Surrogate-model predictions

According to surrogate r²SCAN+rVV10, Pt$_{2}$Si(101) [I4/mmm] on Ti$_{5}$Si$_{4}$(100) [P4$_{1}$2$_{1}$2] has a work per unit area to separate the interface into two free surfaces of 3.66 J m-2.